Q: What does ML-r2SCAN with HSE06 band edges give for TaRu on ZnS(110) (remark: this method failed a lab check)?
A: The hole barrier is 2.21 eV.

Task: estimate the ML-r2SCAN with HSE06 band edges result for Hf$_2$Ni on O-terminated diamond(100) (remark: this method failed a lab check).
Answer: hole barrier 2.11 eV

Task: estimate the ML-r2SCAN with HSE06 band edges result for Ag$_3$Sn on β-Ga$_2$O$_3$($\bar{2}$01) (remark: this method failed a lab check).
Answer: hole barrier 3.44 eV

Task: estimate the ML-r2SCAN with HSE06 band edges result for YGa$_2$ on 3C-SiC(110) (remark: this method failed a lab check).
Answer: hole barrier 1.54 eV

Task: estimate the ML-r2SCAN with HSE06 band edges result for Hf$_2$Au on ZnTe(001) (remark: this method failed a lab check).
Answer: hole barrier 0.82 eV

Q: What does ML-r2SCAN with HSE06 band edges give for NiP on CdZnTe$_2$(001) (remark: this method failed a lab check)?
A: The hole barrier is 0.63 eV.

Task: estimate the ML-r2SCAN with HSE06 band edges result for BaSi on InGaAs$_2$(001) (remark: this method failed a lab check).
Answer: hole barrier 0.82 eV

Q: What does ML-r2SCAN with HSE06 band edges give for Ta2Si on InAlP2(001) (remark: this method failed a lab check)?
A: The hole barrier is 1.19 eV.

Task: estimate the ML-r2SCAN with HSE06 band edges result for WIr on Ge(110) (remark: this method failed a lab check).
Answer: hole barrier 0.11 eV

Task: estimate the ML-r2SCAN with HSE06 band edges result for ScAg on AlGaN2(000-1) (remark: this method failed a lab check).
Answer: hole barrier 2.88 eV

Task: estimate the ML-r2SCAN with HSE06 band edges result for PtGe on AlSb(001) (remark: this method failed a lab check).
Answer: hole barrier 0.57 eV

Task: estimate the ML-r2SCAN with HSE06 band edges result for Ti5Sn3 on ZnTe(110) (remark: this method failed a lab check).
Answer: hole barrier 0.99 eV